Approximate values from a learned model for possibly hypothetical materials (not calculations)

- amorphous Lu53Hf47 oxynitride with 13% N: ML-r2SCAN+rVV10 (remark: a learned potential made the glass) density 9.51 g/cm³
- amorphous Al79La14B7 oxynitride with 42% N: ML-r2SCAN+rVV10 (remark: a learned potential made the glass) density 3.70 g/cm³
- a-Ga14Sn12.5Zn7Al5.4O61.1: ML-r2SCAN+rVV10 (remark: a learned potential made the glass) density 5.59 g/cm³
- a-AsSbTe (atomic ratio As:Sb:Te = 69:16:15): ML-r2SCAN+rVV10 (remark: a learned potential made the glass) density 5.33 g/cm³
- a-Bi24.6La9.8Ti4.7O60.9: ML-r2SCAN+rVV10 (remark: a learned potential made the glass) density 7.37 g/cm³
- amorphous Si37Sb26S28Se9: ML-r2SCAN+rVV10 (remark: a learned potential made the glass) density 3.51 g/cm³
- amorphous Si52Ta25Zr23 oxynitride with 12% N: ML-r2SCAN+rVV10 (remark: a learned potential made the glass) density 4.57 g/cm³
- a-GaSbSe (atomic ratio Ga:Sb:Se = 12:22:66): ML-r2SCAN+rVV10 (remark: a learned potential made the glass) density 4.97 g/cm³
- NiTa metallic glass (atomic ratio Ni:Ta = 74:26): ML-r²SCAN (remark: a learned potential made the glass) density 12.15 g/cm³
- a-Si13.2Ge11.5B5.7P3.4O66.3: ML-r2SCAN+rVV10 (remark: a learned potential made the glass) density 2.74 g/cm³
- a-GeAsSe (atomic ratio Ge:As:Se = 44:19:37): ML-r2SCAN+rVV10 (remark: a learned potential made the glass) density 4.80 g/cm³
- a-La–Al–O–N (34.8 at.% La, 13.5 at.% Al, 10.3 at.% O and 41.4 at.% N): ML-r2SCAN+rVV10 (remark: a learned potential made the glass) density 5.71 g/cm³
- a-Al13.5Hf12La12O62.4: ML-r2SCAN+rVV10 (remark: a learned potential made the glass) density 6.40 g/cm³
- amorphous Ta41Si35Ge17Zr7 oxide: ML-r2SCAN+rVV10 (remark: a learned potential made the glass) density 4.92 g/cm³
- a-Hf–Si–O–N (29.6 at.% Hf, 7.4 at.% Si, 40.9 at.% O and 22 at.% N): ML-r2SCAN+rVV10 (remark: a learned potential made the glass) density 8.63 g/cm³
- a-Si26.8Zn8Al1.4O63.8: ML-r2SCAN+rVV10 (remark: a learned potential made the glass) density 2.70 g/cm³